Estimated by a model fitted to DFT

{"formula": "cubic carbon", "sg": "Fd3̄m", "case": "Be_C–Niᵢ center", "xc": "ML-HSE06", "remark": "shallow levels aren't counted", "(1+/0) thermodynamic transition level above the valence band edge [eV]": 0.89}